tetragonal Al$_2$BiS$_4$ (No. 126), vacant S site, in the growth limit that most favours this defect by ML-r2SCAN with HSE06 band edges (remark: further charges may be stable) → midgap formation energy 2.44 eV